Learned estimates of DFT results for known or invented materials (not first-principles results).

Calculations on amorphous Fe65B22Ti13 with ML-r²SCAN (remark: a learned potential made the glass; the modulus is about 15% above a fully relaxed glass's) yield an elastic modulus of 169 GPa.
With ML-HSE06, we obtain for Nb2SbO6F in Imma a predicted electronic band gap of 2.9 eV.
With ML-r²SCAN, we obtain for Os3Ni9Cu4Co12 in Immm a ħω_p (r²SCAN) of 3.7 eV.
With ML-r2SCAN with HSE06 band edges, we obtain for Hf(i) in HfCaO3 in I4/mcm (remark: further charges may be stable) a (-1/0) acceptor level above the valence band of 5.3 eV.
With ML-HSE06, we obtain for PtIrGe2 in Pmc21 a predicted electronic band gap of 0.0 eV.
With ML-r²SCAN, we obtain for Ga in Ag at 450 K a Gibbs free energy of grain boundary segregation of -0.2 eV.
Calculations on a dilute Cu solute in Mn in I-43m with ML-r²SCAN yield an E_sol relative to the pure solute element of -0.1 eV.
Calculations on Ge40Ga18As11S31 glass with ML-r2SCAN+D3 (remark: a learned potential made the glass) yield a ΔE_form of -0.2 eV/atom.
With ML-r2SCAN+rVV10 with HSE06 band edges, we obtain for 1L-ZrS3/ZrSiTe (remark: this method failed a lab check) a φ_Bn of 0.3 eV.
With ML-r2SCAN with HSE06 band edges, we obtain for S on O's site in K2UAg2O5 in Imm2 (remark: further charges may be stable) a (0/+1) donor level above the valence band of 0.5 eV.
With ML-r2SCAN+U on a learned potential's paths, we obtain for V(O) migration in PtMnO2 in R-3m (path: the easiest) a migration barrier of 3.0 eV.
With ML-HSE06, we obtain for the (100) face of NaIrS2O8 in C2/m (from the bulk band edges) a valence band maximum below the vacuum level of 7.7 eV.
With ML-r²SCAN, we obtain for neutral V(Gd) in InGd3O6 in R-3 (Gd-rich limit) an E_f of 13.4 eV.
With ML-r²SCAN, we obtain for Bi2AgCuTi2O6 in Pmmm a heat of formation of -1.9 eV/atom.
Calculations on monolayer GeSe on PdTe2 with ML-r2SCAN+rVV10 yield a W_ad (unrelaxed) of 0.4 J/m2.
With ML-HSE06 with spin–orbit coupling, we obtain for the InxAl1−xP (x = 0.9375)–Al0.5625Ga0.4375As0.4375Sb0.5625 heterointerface, coherently strained to (001)-oriented InAs (remark: this method failed a lab check) a valence-band edge of In0.9375Al0.0625P above that of Al0.5625Ga0.4375As0.4375Sb0.5625 of -0.5 eV.
With ML-r²SCAN, we obtain for RbCsLi2S2 in P4/ncc a hole eff. mass of 1.7 mₑ.
Calculations on MgRu in Pm-3m with ML-r²SCAN yield a room-temperature resistivity of 12 uOhm cm.
With ML-r²SCAN, we obtain for CoAl2Sc2Y3 in Fm-3m a bulk modulus B_0 of 65 GPa.
Calculations on GaSr25O4 in Ia-3d with ML-r2SCAN, quasi-harmonic to first order yield an average linear CTE at 300 K (r2SCAN) of 19 ppm/°C.
Calculations on the (112) face of Hf4TiO10 in P-1 with ML-r²SCAN yield a valence band maximum below the vacuum level of 7.1 eV.
With ML-r²SCAN, we obtain for Yb(CH3ON)2(HCO2)3 in C2 a bulk modulus B_0 of 39 GPa.
Calculations on Mo3Mn3Sc2TbO12 in Imma with ML-r2SCANh yield a static dielectric constant of 17.
Calculations on Ni2N in P-31m with ML-HSE06 yield a predicted electronic band gap of 0.0 eV.